Neural-network predictions for known or invented materials

When Sb2O5 in No. 19 is calculated with ML-r²SCAN (remark: without LO-TO splitting), the ω_max(Γ) is 877 cm^-1.

We ran ML-HSE06 on VRbOF3 in No. 125 and found that its predicted Eg is 4.3 eV.

We ran ML-r²SCAN with HSE06 band edges on nitrogen replacing oxygen (N_O) in Zn2BaO3 in No. 71 (remark: further charges may be stable) and found that its charge-state transition level (0/-1) referenced to the VBM is 1.3 eV.

We ran ML-r²SCAN+rVV10 on amorphous As67Cu33 oxide (remark: a learned potential made the glass) and found that its elastic modulus (E) is 49 GPa.